Estimated by a model fitted to DFT

crystal; theory; remark; ideal work of separation [J/m²]
CaCO3(10−14) (calcite structure)–Ru(0001) interface; surrogate r2SCAN+rVV10; this method failed a lab check: a work of adhesion's change between two substrates; 0.85
tetragonal Ba2ZrO4(001) deposited on tetragonal Rb2HgO2(001); surrogate r2SCAN+rVV10; -; 0.89
tetragonal FePt(001) deposited on cubic Fe3O4(100); surrogate r2SCAN+rVV10; -; 3.36
cubic CoCr2O4(100) deposited on orthorhombic PrScO3(100); surrogate r2SCAN+rVV10; -; 2.39
tetragonal AlInAs2(100) [zincblende (110)] deposited on rhombohedral Ba2BiSbO6(11-20); surrogate r2SCAN+rVV10; -; 1.63
hexagonal SrAg5(10-10) deposited on orthorhombic Ga(001); surrogate r2SCAN+rVV10; -; 1.64
cubic ScPdSb(110) deposited on rhombohedral RbLaS2(10-14); surrogate r2SCAN+rVV10; -; 0.85
P63/mmc Re(10-10) on Pmn21 Cu3AsS4(010); surrogate r2SCAN+rVV10; this method failed a lab check: work of separation; 3.28